CrNi6Ga (space group P4/mmm)
functional: ML-r2SCAN meta-GGA
width of hyperbolic range: 0.000 eV